Surrogate-model predictions

When P6/mmm YSi2(10-11) on top of P-3m1 Sc2C(01-11) is calculated with surrogate r²SCAN+rVV10, the ideal work of separation is 2.1 J/m^2. When P-6m2 InSe(0001) on top of Fm-3m Na2S(111) is calculated with surrogate r²SCAN+rVV10, the ideal work of separation is 0.2 J/m^2. When Cmc21 Mg2PN3(100) on P42/mnm FeF2(101) is calculated with surrogate r²SCAN+rVV10, the ideal work of separation is 2.1 J/m^2. We ran surrogate r²SCAN+rVV10 on an Y(0001) coating on 4H-type SiC(11−20) (remark: this method failed its lab check) and found that its ideal work of separation is 3.3 J/m^2. We ran surrogate r²SCAN+rVV10 on an Ir(111) coating on MgF2(110) (remark: this method failed a lab check: a work of adhesion's change between two substrates) and found that its ideal work of separation is 0.6 J/m^2. We ran surrogate r²SCAN+rVV10 on Fm-3m LaTe(100) on top of P4/mmm FePt(001) and found that its ideal work of separation is 2 J/m^2. When Fd-3m LuRh2(110) on P4/mmm PdHg(110) is calculated with surrogate r²SCAN+rVV10, the ideal work of separation is 2.7 J/m^2. We ran surrogate r²SCAN+rVV10 on P21/m HfTe3(001) on top of C2/m Ni3Sn4(001) and found that its ideal work of separation is 1.1 J/m^2. When Pm-3m CuAu3(100) on top of P4/mmm Sr2Nb5O9(001) is calculated with surrogate r²SCAN+rVV10, the ideal work of separation is 1.6 J/m^2. When P63/mmc Zr(0001) on top of P63/mmc Hf(10-11) is calculated with surrogate r²SCAN+rVV10, the ideal work of separation is 3.8 J/m^2. When a Cu3Au(111) coating on B-terminated MgB2(0001) is calculated with surrogate r²SCAN+rVV10 (remark: this method has passed no lab check, and failed one on pairs that react), the ideal work of separation is 3.6 J/m^2. We ran surrogate r²SCAN+rVV10 on Pm-3m PdCu3(110) on top of Pm-3m Ti3AlN(110) and found that its ideal work of separation is 4.2 J/m^2. When R-3m KLuS2(0001) on P-3m1 ZrSe2(0001) is calculated with surrogate r²SCAN+rVV10, the ideal work of separation is 0.4 J/m^2. We ran surrogate r²SCAN+rVV10 on Pm-3m AuZn(110) on Cmcm ZrSi(001) and found that its ideal work of separation is 2.6 J/m^2. We ran surrogate r²SCAN+rVV10 on P6/mmm ThIr5(10-10) on top of P4/mmm MnIr(101) and found that its ideal work of separation is 4.7 J/m^2. When I4/m Ta4N5(100) on top of P-6m2 NbN(10-10) is calculated with surrogate r²SCAN+rVV10, the ideal work of separation is 2.3 J/m^2. We ran surrogate r²SCAN+rVV10 on P6/mmm LaGa2(0001) on Fdd2 Sr3P4(010) (remark: this method failed a lab check: work of separation) and found that its ideal work of separation is 1.7 J/m^2. When P-3m1 MgBe2N2(0001) on top of P63mc ZnO(11-20) is calculated with surrogate r²SCAN+rVV10, the ideal work of separation is 1.7 J/m^2. We ran surrogate r²SCAN+rVV10 on Pnma Ru2Si(010) on top of P3121 Se(10-10) (remark: this method failed a lab check: work of separation) and found that its ideal work of separation is 2.3 J/m^2. When Fm-3m Co(111) on Pm-3m KZnF3(100) is calculated with surrogate r²SCAN+rVV10 (remark: this method failed a lab check: work of separation), the ideal work of separation is 1 J/m^2. When I4/mmm Gd2BiO2(103) on top of Pm-3m NdCd(110) is calculated with surrogate r²SCAN+rVV10, the ideal work of separation is 1.5 J/m^2. When a Sr(111) coating on Mo2C(111) is calculated with surrogate r²SCAN+rVV10 (remark: this method has passed no lab check, and failed one on pairs that react), the ideal work of separation is 2.2 J/m^2. We ran surrogate r²SCAN+rVV10 on Pm-3m PrB6(111) on top of Pm-3m CsCl(110) (remark: this method failed a lab check: work of separation) and found that its ideal work of separation is 0.4 J/m^2. When Pnma FeB(001) on top of P312 SrGeTeO6(11-20) is calculated with surrogate r²SCAN+rVV10 (remark: this method failed a lab check: work of separation), the ideal work of separation is 2.9 J/m^2. When I41/amd Sn(110) on top of I4/mmm Ca4Bi2O(001) is calculated with surrogate r²SCAN+rVV10 (remark: this method failed a lab check: work of separation), the ideal work of separation is 0.7 J/m^2. We ran surrogate r²SCAN+rVV10 on Pnma ZrGe(001) on I41md NbAs(101) and found that its ideal work of separation is 2.2 J/m^2. We ran surrogate r²SCAN+rVV10 on P63mc ZnO(11-20) on R-3c NdAlO3(11-20) and found that its ideal work of separation is 1.4 J/m^2. When P-31c Ti3O(0001) on Pm-3m Ni3Ge(110) is calculated with surrogate r²SCAN+rVV10, the ideal work of separation is 5.5 J/m^2. We ran surrogate r²SCAN+rVV10 on Fd-3m Co3O4(100) on top of F-43m InP(100) and found that its ideal work of separation is 2.4 J/m^2. When Pm-3m YMg(110) on top of P63mc MoN(10-10) is calculated with surrogate r²SCAN+rVV10, the ideal work of separation is 3.2 J/m^2. We ran surrogate r²SCAN+rVV10 on P63/mmc Tc(0001) on top of I41/amd YSi2(101) and found that its ideal work of separation is 3.7 J/m^2. We ran surrogate r²SCAN+rVV10 on P6/mmm TaB2(10-11) on top of Im-3m Li(111) and found that its ideal work of separation is 2.2 J/m^2.